Predictions of a model fitted to DFT (not calculations):

Yb₂GaPO₆ (space group I4/m, tetragonal) by ML-r2SCAN -> estimated VBM–CBM gap 0.00 eV
PtVSbS₆ (space group P2₁/m, monoclinic) by ML-r2SCAN+rVV10 -> estimated VBM–CBM gap 0.11 eV
Na₂CdSnTe₃S(010) slab (space group Cm, monoclinic) by an ML model of the study of adsorption in HSE06 (starting from r2SCAN+rVV10's structures) -> carbon adsorption energy calculated with the HSE06 hybrid functional 4.80 eV
AlBi₆S₉O (space group P2₁, monoclinic), calculated at 300 K by ML-r2SCAN+rVV10 -> lattice contribution to thermal conductivity in the isotopically pure limit 0.61 W/mK
Mg₇Be₁₆N₁₅ (space group C2/m, monoclinic) by ML-HSE06 -> estimated VBM–CBM gap 1.96 eV
amorphous Sn17As4Se79 by ML-r2SCAN (remark: a learned potential made the glass) -> dielectric constant κ (static) 11.1
P63/mcm Sc5Ge3(0001) on F-43m AlSb(110) by ML-r2SCAN+rVV10 with HSE06 band edges (remark: this method failed a lab check) -> ΦBn 0.88 eV
Pt5Mg2Sn (space group Pbam) by ML-HSE06 -> estimated VBM–CBM gap 0.00 eV
Ba₂Hg(BO₃)₂ (space group P2₁, monoclinic) by ML-r2SCAN -> average electron effective mass 0.84 mₑ
Rb4YAc3S8 (space group R-3m), neutral S vacancy, S-rich by ML-r2SCAN+rVV10 -> E_form 5.35 eV
a-Al₂O₃ covered by crystalline Hf₃Ga, interfacial oxygen 2 nm⁻² by ML-r2SCAN (remark: a learned potential made the glass; this method failed a lab check) -> metal gate effective work function 3.66 eV
amorphous Si64B36 oxynitride with 42% N by ML-r2SCAN+rVV10 (remark: a learned potential made the glass) -> Young's modulus E 107 GPa
glassy Si₀.₆₅Ti₀.₁₈Al₀.₁₇O₁.₉₁₅ by an ML model of a learned potential -> volumetric mass density 2.41 g/cm^3
amorphous As58Sr25Mg17 oxynitride with 39% N by ML-r2SCAN (remark: a learned potential made the glass) -> formation energy per atom (ΔEf) -1.74 eV atom⁻¹
RaW₃O₁₀ (space group P2₁/c, monoclinic), Wᵢ, in the growth environment that most promotes this defect by ML-r2SCAN with HSE06 band edges (remark: further charges may be stable) -> ΔHf (EF = E_VBM + Eg/2) -1.55 eV
Ca₂Sn₇IrRh (space group P4̄, tetragonal) by ML-r2SCAN -> resistivity ρ at 300 K 60 uOhm cm
MoPt3P5 (space group Pnma) by ML-r2SCAN+rVV10 -> mean linear CTE at 300 K 6.4 10⁻⁶/K
TiTa2C2 (space group Imm2), (010) surface by ML-r2SCAN -> DFT-r2SCAN H₂O adsorption energy -1.27 eV
Mo(110) on ZnTiO3(0001) (ilmenite structure) by ML-r2SCAN+rVV10 with HSE06 band edges -> ΦBn 1.08 eV
Cd₃TeS₂ (space group Cmc2₁, orthorhombic) by ML-r2SCAN+rVV10 -> estimated VBM–CBM gap 1.39 eV
Zr₄Pa₂Mn₃NiSb₁₂ (space group Cmcm, orthorhombic) by ML-r2SCAN+rVV10 -> ωp 2.52 eV
beryllium monoxide (BeO) (space group P6₃mc, hexagonal), Cl_O by ML-r2SCAN with HSE06 band edges (remark: further charges may be stable) -> E(1+/0) - E_VBM 7.79 eV
Co₂P–ZnO(0001̄) interface by ML-r2SCAN with HSE06 band edges (remark: this method failed a lab check) -> ΦBn -0.03 eV
Rb₂PdCl₂F₂ (space group Cmmm, orthorhombic) by ML-HSE06 -> estimated VBM–CBM gap 3.36 eV